| Formula | Symmetry | Case | Theory | Remark | Result |
|---|---|---|---|---|---|
| K₀.₅Na₀.₅SbO₃/SrSnO₃ interface grown on SrTiO₃(001) | - | - | an ML model of a dielectric-dependent hybrid with spin–orbit coupling | this method failed a lab check | Ec(SrSnO₃) - Ec(K₀.₅Na₀.₅SbO₃) 2.43 eV |
| SnBi3Sb4 | Amm2 | - | ML-r²SCAN+rVV10 | - | predicted band gap 0.00 eV |
| double-layer WSSe | - | - | ML-r²SCAN+rVV10 | this method failed a lab check | interlayer separation energy 0.353 J m-2 |
| Cu4TiTe4 | I-42m | neutral Te vacancy, Te-rich | ML-r2SCAN | - | formation energy E_f 3.47 eV |